# Neural-network predictions for possibly hypothetical materials

crystal & symmetry & system & method & remark & result \\
\hline
MnAlNi$_{4}$B$_{3}$ & Pm$\bar{3}$m & - & ML-r²SCAN & - & shear modulus G 77 GPa \\
YF3 & P63/m & interstitial H & ML-r2SCAN with HSE06 band edges & further charges may be stable & (0/1+) donor level above the valence band 6.7 eV \\
melt-quenched amorphous Ge$_{15}$Te$_{43}$Se$_{42}$ (at.%) & - & - & ML-r2SCAN+rVV10 & a learned potential made the glass & E-modulus 16 GPa \\
melt-quenched amorphous In$_{12}$Sn$_{3}$Se$_{85}$ (at.%) & - & - & ML-r2SCAN+rVV10 & a learned potential made the glass & E-modulus 17 GPa \\